Zn2Ti4FeZr [P-43m, cubic] by ML-DFT (r2SCAN) → R(450 nm) 53.2 %